Predictions of a model fitted to DFT for possibly hypothetical materials (not calculations).

When Pd migration by the interstitial mechanism in Sr6Zr4Zn7Pd12 in Im-3m (path: the easiest) is calculated with ML-r2SCAN on a learned potential's paths, the E_mig is 0.76 eV.

We ran ML-DFT-r2SCAN on melt-quenched amorphous 73.7TeO2–21.1TiO2–5.3Ta2O5 (mol%) (remark: a learned potential made the glass) and found that its static dielectric constant is 23.8.

When Pd4PbSb3(010) surface in Imm2 is calculated with ML-DFT-r2SCAN, the vacuum work function is 4.53 eV.

When melt-quenched amorphous 58GeO2–33HfO2–9SiO2 (mol%) is calculated with ML-r2SCAN+rVV10 (remark: a learned potential made the glass), the mass density is 5.39 g/cc.

We ran ML-DFT-r2SCAN on a neutral nitrogen vacancy (V_N) in Nb3AgN in Imma (N-rich) and found that its E_f is 3.79 eV.

We ran ML-r2SCAN+rVV10 on Cr2Ni9As(011) surface in P-1 and found that its surface energy per unit area is 2.42 J m-2.

We ran ML-DFT-r2SCAN on ScAlN2 in Pna21 and found that its E_f is -1.74 eV/atom.

We ran ML-r2SCAN, quasi-harmonic to first order on SrLiGaIr3O12 in I-4m2 and found that its α_V/3 at 300 K (r2SCAN) is 7.7 ppm/K.

We ran an ML model of an optimally tuned hybrid with spin-orbit coupling on Mg2CO4 in Fddd and found that its estimated VBM–CBM gap is 8.82 eV.

We ran ML-DFT-r2SCAN on Zr2Sb3C4O in P3m1 and found that its estimated VBM–CBM gap is 0.00 eV.

When a neutral rhodium vacancy (V_Rh) in Ru5Rh4 in I4/mmm (Rh-rich) is calculated with ML-r2SCAN+rVV10, the E_f is 2.46 eV.

We ran ML-DFT-r2SCAN on the (10-11) surface of Hf4PtAg2 in P6222 and found that its surface energy per unit area is 1.83 J m-2.

We ran ML-r2SCAN+rVV10 on monolayer Bi2Te3 on Ir(110) and found that its unrelaxed separation energy per unit area is 3.15 J m-2.

When a dilute Se solute in W in Pm-3n is calculated with ML-DFT-r2SCAN, the dissolution energy from the elemental solute is 2.69 eV.

We ran ML-DFT-r2SCAN on BaLaHIr5Pt5 in P3m1 and found that its plasma energy ħω_p is 3.79 eV.

We ran ML-DFT-r2SCAN on Ca3NiPd6Pt2 in R-3m and found that its G is 50 GPa.